Formula, Space group, Functional, Elastic constant (C11) [GPa]
Al2SnGeP4, Fmm2, ML-DFT (r2SCAN), 127
CaNbO3, Imma, ML-DFT (r2SCAN), 319
intermetallic Mg2TaGa3Pt, No. 216, ML-DFT (r2SCAN), 180
Sr2B2O5, No. 2, ML-DFT (r2SCAN), 129
KAg3Se2 (potassium silver selenide), No. 12, ML-DFT (r2SCAN), 56
KCaO3C3N3, No. 62, ML-DFT (r2SCAN), 68
intermetallic Ba8Ca3Zn, No. 123, ML-DFT (r2SCAN), 19
BiCu2NiO10Se2, No. 62, ML-DFT (r2SCAN), 121
Sr2Ta2O7 (strontium tantalum oxide), No. 2, ML-DFT (r2SCAN), 143
intermetallic LaMo, No. 129, ML-DFT (r2SCAN), 124
Ag8OF6, R-3, ML-DFT (r2SCAN), 88
Ga2Se2O, No. 109, ML-r2SCAN+rVV10 and r2SCAN, 81
intermetallic Pd5PtAl6, No. 10, ML-DFT (r2SCAN), 270
PaO2Br, Cmcm, ML-r2SCAN+rVV10, 113
intermetallic CaLaIrGa2, No. 119, ML-DFT (r2SCAN), 94
intermetallic MgMnAl2Pt2, No. 204, ML-DFT (r2SCAN), 203
intermetallic V4PtGa3, No. 115, ML-DFT (r2SCAN), 196
Ho25FeSnO40 (holmium iron tin oxide), No. 2, ML-r2SCAN+U, 237
Ca3AlP3, P21/c, ML-DFT (r2SCAN), 98
intermetallic Hf2Sc2Ga5Ag2, No. 35, ML-DFT (r2SCAN), 175
intermetallic Sc8Cu3Ag2Pd3, No. 221, ML-DFT (r2SCAN), 146
Ca2PdGe3 (calcium palladium germanide), No. 191, ML-DFT (r2SCAN), 165
Y(HF)(BF4)2F, P21/m, ML-DFT (r2SCAN), 81
CrNiP2O8, No. 1, ML-r2SCAN+U, 198